P63mc CdSe(10-10) on Pnma Sb2S3(100) by ML-r2SCAN+rVV10 with HSE06 band edges → valence offset (film less substrate) 0.04 eV
monoclinic Fr4GdSbO6 (C2) by ML-DFT-r2SCAN → mean electron effective mass 0.35 electron masses
amorphous silicon strontium oxynitride (Sr/(Si+Sr) = 0.46, N/(N+O) = 0.33) by an ML model of a learned potential → density 3.65 g/cm³
Sr4PtTe3 (Cmmm) by ML-DFT-HSE06 → predicted band gap 2.14 eV
RuAl(110)/ML h-BN by ML-r2SCAN+rVV10 with HSE06 band edges (remark: this method failed a lab check) → electron barrier 3.05 eV
triclinic Ge30H26N12S2 (P-1) by ML-r2SCAN+rVV10 → predicted band gap 0.62 eV
CaWO4(001) with a CuZn(110) overlayer by ML-r2SCAN+rVV10 (remark: this method failed a lab check) → work of separation 0.43 J/m²
tetragonal Fe2RhCd (I41/amd) by ML-DFT-r2SCAN → shear modulus 48.4 GPa
rhombohedral Cs2Na7Sb3 (R3m) by ML-r2SCAN+rVV10 → predicted band gap 0.84 eV
orthorhombic Sr2Y2S5 (Pmc21) by ML-DFT-r2SCAN → predicted band gap 2.10 eV
CaCdVO3Te (P21) by ML-DFT-r2SCAN → predicted band gap 0.53 eV
cubic Ba2YSbO6 (Fm-3m), potassium-on-barium substitution (KBa) by ML-DD-RSH-CAM (remark: further charges may be stable) → transition level above valence band (0/-1) 1.37 eV
monolayer MoSi2N4 on Sb(0001) by ML-r2SCAN+rVV10 → unrelaxed work of separation 0.24 J/m²
orthorhombic Y7Ge3N2(131) slab (Cmmm) by ML-RPBE → adsorption energy of OH by RPBE -2.45 eV
tetragonal BeMgSn2P4 (I-4), manganese-on-tin substitution (MnSn) by ML-DFT-HSE06 (remark: further charges may be stable) → transition level above valence band (+1/0) 0.08 eV
orthorhombic WMn(112) slab (Cmme) by ML-DFT-r2SCAN → surface energy 2.71 J/m²
amorphous ZrO2–SrO (85 mol% ZrO2, 15 mol% SrO) by ML-r2SCAN+rVV10 (remark: a learned potential made the glass) → density 5.28 g/cm³
Cd(0001) on CaWO4(001) (scheelite structure) by ML-r2SCAN+rVV10 with HSE06 band edges → electron barrier 0.90 eV
tetragonal AgZnPO4 (I-4) by ML-DFT-r2SCAN → static dielectric constant 6.8
hexagonal KAgSc2O4 (P63/mmc) by ML-r2SCAN+rVV10 → predicted band gap 3.13 eV
body-centered cubic V, vanadium hopping between interstitial positions, path: the easiest by ML-r2SCAN on a learned potential's paths → migration barrier 0.01 eV
hexagonal PrAgSn (P63mc) by ML-DFT-r2SCAN → plasma frequency 1.58 eV
amorphous SiO2–Y2O3–Al2O3–MgO (55.2 mol% SiO2, 20.7 mol% Y2O3, 17.2 mol% Al2O3, 6.9 mol% MgO) by ML-r2SCAN+rVV10 (remark: a learned potential made the glass) → formation energy -3.31 eV/atom
monoclinic Hf3Ge9N8O12(22-3) slab (Cc), from the bulk band edges by ML-DFT-r2SCAN → ionization potential 6.90 eV